Within ML-DFT (r2SCAN), Sr3Ag4Zn4 [No. 217] is found to have a colour parameter L* of 87.
Nb2RhPt [No. 123] was studied in ML-DFT (r2SCAN), where its colour parameter L* equals 84.
Ca3RuO5 [No. 127] was studied in ML-DFT (r2SCAN), where its colour parameter L* equals 47.
Within ML-DFT (r2SCAN), CeTi4CoSn2B3 [P3m1] is found to have a colour parameter L* of 76.
Ca2TaNi4Pd3 [No. 115] was studied in ML-DFT (r2SCAN), where its colour parameter L* equals 80.
Within ML-DFT (r2SCAN), HfAgAu6 [No. 12] is found to have a colour parameter L* of 79.
Within ML-DFT (r2SCAN), ScCrIrB2 [No. 8] is found to have a colour parameter L* of 77.
Within ML-DFT (r2SCAN), PdPt6Si [Fmmm] is found to have a colour parameter L* of 85.
Y2PtCuAu [No. 11] was studied in ML-DFT (r2SCAN), where its colour parameter L* equals 76.
Nb4SnC2As [No. 187] was studied in ML-DFT (r2SCAN), where its colour parameter L* equals 77.
Mg8Rh [No. 139] was studied in ML-DFT (r2SCAN), where its colour parameter L* equals 89.
Within ML-DFT (r2SCAN), HfWCu4 [No. 216] is found to have a colour parameter L* of 80.
Within ML-DFT (r2SCAN), Sc3Ag2Ga [P4/mmm] is found to have a colour parameter L* of 75.
Within ML-DFT (r2SCAN), SrCuGa [No. 12] is found to have a colour parameter L* of 80.
Within ML-DFT (r2SCAN), SrYAuGe3 [No. 69] is found to have a colour parameter L* of 75.
Within ML-DFT (r2SCAN), BiPdF6 [No. 225] is found to have a colour parameter L* of 39.
Within ML-DFT (r2SCAN), Y4F3 [No. 139] is found to have a colour parameter L* of 72.
Cs2AgU3S8 [No. 8] was studied in ML-r2SCAN+rVV10, where its colour parameter L* equals 54.
Within ML-DFT (r2SCAN), MgAu4Al2Ga [No. 166] is found to have a colour parameter L* of 92.
Within ML-DFT (r2SCAN), ordered LaPd2Sn1.5Si0.5 [No. 115] is found to have a colour parameter L* of 76.
Within ML-DFT (r2SCAN), Y2Sc5Zr [No. 55] is found to have a colour parameter L* of 77.
InSnSb2 [No. 65] was studied in ML-r2SCAN+rVV10, where its colour parameter L* equals 93.
YNiGa [P213] was studied in ML-DFT (r2SCAN), where its colour parameter L* equals 80.
Within ML-DFT (r2SCAN), NbMn4Ga3 [No. 166] is found to have a colour parameter L* of 77.